Estimates, from a fitted model

Columns: ML-estimated volume per atom [Å^3]; ML-estimated Debye temperature [K]
K₂MoPdO₆ (#84): 15.0, 298
Cs₂SrV₂O₇ (#15): 18.8, 247
K3YV2S8: 26, 223
Ag₃MoNO₃ (#31): 15.3, 182
C₁₀H₉ISe₂O: 12.8, 202
LiY₂Zr₂Se₂O₅: 15.9, 381
H₈SeSBr₂N₂O₉: 12.2, 228
Co4S3: 13.7, 436
H2CrO4: 11.4, 302
LiCaB: 20, 408
FeH₉C₃O₄Cl₂: 10.8, 297
Cu(PCO)₂: 16.4, 264
C3F5H9SeSiTe: 12.5, 200
Mn₂Zn₀.₉₉Mg₀.₀₁As₂: 19.4, 277
Cs₂Li₆MnH₁₄O₄F₂: 11.2, 344
Ba₂TbAg₃PtO₉: 14.6, 298